Machine-learning estimates, not calculations

{"compound": "rutile GeO2", "system": "complex formed by interstitial C and interstitial Ni", "method": "ML-predicted HSE06 hybrid DFT", "remark": "shallow levels aren't counted", "ε(+2/+1) − Ev [eV]": 2.27}